Surrogate-model predictions

[surrogate HSE06] monoclinic HfO2, substitutional S on the O sublattice diffusing with a O vacancy in the -2 charge state: migration barrier = 3.44 eV
[estimated HSE06] 4H-SiC, complex of Ti at a Si site and a Co_i interstitial: reaction energy gain for Ti_Si(0) + Co_i(+1) → Ti_Si–Co_i(+1) = 0.53 eV